Estimates from a network trained on simulations for possibly hypothetical materials (not first-principles results):

According to ML-r²SCAN, rhombohedral Ca4RuIr2 in R-3m, no. 166 has an energy of the lowest-lying plasmon of 9.4 eV.
According to ML-r²SCAN+rVV10, NiMnSb(100)/nickel monoboride (111), coincidence cell 3 has a V_CPD of -1.47 eV.
According to ML-r²SCAN, orthorhombic La2CuAu3 in Imm2, no. 44 has a real part of the dielectric constant at a wavelength of 633 nm of -7.1.
According to ML-r²SCAN+U, monoclinic NaSr2NbGe2F18 in C2/m, no. 12 has a stiffness matrix element C11 of 70 GPa.
At the ML-r²SCAN+rVV10 level, orthorhombic lithium dichromate in Pnnm, no. 58 shows a stiffness matrix element C12 of 21 GPa.
According to ML-r²SCAN, cubic Zn4P6N12S in I-43m, no. 217 has a largest longitudinal open-circuit electric field per unit uniaxial stress of 8 mV m/N.
At the ML-r²SCAN shifted to the HSE06 gap level, YOF in P41212 shows a refractive index along the c axis at 589 nm of 1.76.
At the ML-r²SCAN+rVV10 shifted to the HSE06 gap level, tetragonal RbGaCl2F2 in P4/mmm, no. 123 shows an index of refraction n for 589 nm light of 1.62.
According to ML-r²SCAN, Sr3Ta8In in R3m has a stiffness matrix element C44 of 33.9 GPa.
At the ML-r²SCAN+rVV10 level, RbEuS2 in P63/mmc shows a percentage of solar radiation absorbed by an opaque slab of 83.4 %.
At the ML-r²SCAN level, CdBeTe2 in Cm shows a minimum lattice thermal conductivity of 0.470 W/(m·K).
At the ML-r²SCAN+U level, monoclinic VCo4H12N3OF12 in Pc, no. 7 shows a ferromagnetic stabilization energy relative to the lowest competing magnetic order of -28 meV per magnetic atom.